Estimated by a model fitted to DFT

Crystal, Case, Theory, Result
wurtzite GaN, Zn-on-Ga substitution with Cd at a site normally held by Ga as its nearest neighbour, estimated HSE06, binding energy (positive if they attract) (between neutral defects) 0.36 eV
rutile SnO2, F in place of one O atom next to Hf in place of one Sn atom, ML-HSE06, pair binding energy for a Fermi level at the valence band's top 0.02 eV